Estimates for ideal, clean interfaces

Pm-3m TiIr3(111) on Fd-3m MgCu2(110)
functional: ML-predicted r2SCAN+rVV10
separation work: 3.79 J/m²

hexagonal Hf3Al3C5(0001)/tetragonal Ti5Te4(110) interface
functional: ML-predicted r2SCAN+rVV10
separation work: 1.26 J/m²

Pnma Bi2S3(100) on Fm-3m Rb2PtCl6(110)
functional: ML-predicted r2SCAN+rVV10
separation work: 0.18 J/m²

tetragonal Si3Ge(110) [diamond structure (100)]/tetragonal SnO(001) interface
functional: ML-predicted r2SCAN+rVV10
separation work: 0.96 J/m²